Machine-learning estimates, not calculations

silicon, complex of In at a substitutional site and a Mn interstitial (In_Si–Mnᵢ)
functional: ML-HSE06
binding energy (positive if they attract) (Fermi level at mid-gap): 0.98 eV

hafnia (P2₁/c), In diffusing interstitially, monoclinic, +1 charge state
functional: ML-predicted HSE06
migration barrier: 2.18 eV

magnesium oxide, complex of a H interstitial and a H interstitial (Hᵢ–Hᵢ)
functional: ML-estimated HSE06
binding energy (positive if they attract) (between neutral defects): 3.43 eV

baddeleyite (zirconium dioxide), complex of Be substituting for Zr and Ta substituting for Zr (BeZr–TaZr)
functional: estimated HSE06
binding energy (positive if they attract) (Be_Zr(+1) + Ta_Zr(+1) → Be_Zr–Ta_Zr(+2)): 0.08 eV

beta-gallium(III) oxide (C2/m), complex of Fe substituting for Ga and K substituting for Ga (FeGa–KGa)
functional: estimated HSE06
binding energy (positive if they attract) (Fermi level at the conduction band's bottom): -0.27 eV

α-aluminum oxide (R3̄c), complex of W substituting for Al and Zr substituting for Al (WAl–ZrAl)
functional: estimated HSE06
remark: shallow levels aren't counted
transition level above valence band (+1/0): 5.43 eV

gallium arsenide, complex of Be substituting for Ga and Cl substituting for As (BeGa–ClAs)
functional: ML-estimated HSE06
binding energy (positive if they attract) (Fermi level at the conduction band's bottom): 0.49 eV

4H-silicon carbide, complex of As substituting for C and P substituting for Si (AsC–PSi)
functional: surrogate HSE06
remark: shallow levels aren't counted
transition level above valence band (+2/0): 2.55 eV

β-silicon nitride, complex of C substituting for Si and K substituting for Si (CSi–KSi)
functional: ML-HSE06
binding energy (positive if they attract) (C_Si(+1) + K_Si(+1) → C_Si–K_Si(+2)): 1.91 eV

InP (F-43m), Pd migration by the interstitial mechanism, zinc-blende, charge +2
functional: surrogate r2SCAN
migration barrier: 0.97 eV

zircon-type hafnium silicate, complex of Fe substituting for Hf and Fe substituting for Hf (FeHf–FeHf)
functional: ML-predicted HSE06
remark: shallow levels aren't counted
transition level above valence band (-2/-3): 4.63 eV

low quartz (silica), complex of a Cr interstitial and a H interstitial (Crᵢ–Hᵢ)
functional: ML-HSE06
binding energy (positive if they attract) (between neutral defects): 2.68 eV

tetragonal STO (I4/mcm), complex of Be substituting for Sr and a Ti vacancy (BeSr–VTi)
functional: ML-estimated HSE06
binding energy (positive if they attract) (Be_Sr(0) + v_Ti(-4) → Be_Sr–v_Ti(-4)): 0.35 eV

gallium phosphide, complex of C substituting for P and a F interstitial (C_P–Fᵢ)
functional: ML-estimated HSE06
remark: shallow levels aren't counted
transition level above valence band (0/-2): 1.11 eV

HZO (Pc), complex of Ba substituting for Hf and Ge substituting for Zr (BaHf–GeZr), ordered mixed crystal
functional: estimated HSE06
remark: shallow levels aren't counted
transition level above valence band (0/-2): 1.74 eV

2H-WSe2 (P63/mmc), Fe on W's site next to Ga on Se's site
functional: ML-HSE06
remark: shallow levels aren't counted
transition level above valence band (-1/-2): 1.3 eV